Learned estimates of DFT results for real and hypothetical materials.

Within ML-PBEsol+U, cubic CoAlF6 (space group Fm-3m) is found to have a static permittivity of 6.20.